Machine-learning estimates, not calculations

{"compound": "Im-3m K(111) on Pm-3n V3Si(111)", "method": "estimated r²SCAN+rVV10", "work of separation W_sep [J m-2]": 0.94}
{"compound": "cubic ruthenium aluminide (110) on top of perovskite Ti₃AlC (110)", "method": "estimated r²SCAN+rVV10", "work of separation W_sep [J m-2]": 4.79}
{"compound": "gallium oxide (100) (β-gallia type) with a ruthenium aluminide (110) overlayer", "method": "estimated r²SCAN+rVV10", "remark": "this method failed a lab check: a work of adhesion's change between two substrates", "work of separation W_sep [J m-2]": 1.15}
{"compound": "β-W (110) on top of ε-ZnO₂H₂ (001)", "method": "estimated r²SCAN+rVV10", "remark": "this method failed a lab check: work of separation", "work of separation W_sep [J m-2]": 2.1}
{"compound": "orthorhombic Pd₇Se₄ (100) on top of cubic Ni₃Ge (100)", "method": "estimated r²SCAN+rVV10", "work of separation W_sep [J m-2]": 3.37}
{"compound": "R-3c Ti2O3(01-12) on Pm-3m HoRh(100)", "method": "estimated r²SCAN+rVV10", "work of separation W_sep [J m-2]": 2.65}
{"compound": "L10 platinum manganese (110) on top of fluorite-type nickel disilicide (111)", "method": "estimated r²SCAN+rVV10", "work of separation W_sep [J m-2]": 3.24}
{"compound": "B2 HoRh (110) on top of tetragonal pentatungsten trisilicide (100)", "method": "estimated r²SCAN+rVV10", "work of separation W_sep [J m-2]": 2.92}
{"compound": "Cu3Au-type PaIr₃ (100) on top of orthorhombic antimony selenide (100)", "method": "estimated r²SCAN+rVV10", "remark": "this method failed a lab check: work of separation", "work of separation W_sep [J m-2]": 2.71}
{"compound": "cubic rhodium silicide (110) on top of monoclinic Nb₂Se (100)", "method": "estimated r²SCAN+rVV10", "work of separation W_sep [J m-2]": 2.04}
{"compound": "anti-CdI2-type tantalum hemicarbide (01−12) with a lithium (110) overlayer", "method": "estimated r²SCAN+rVV10", "remark": "this method has passed no lab check, and failed one on pairs that react", "work of separation W_sep [J m-2]": 2.26}
{"compound": "hexagonal scandium diboride (10-11) on top of L12 trinickel silicide (100)", "method": "estimated r²SCAN+rVV10", "work of separation W_sep [J m-2]": 4.49}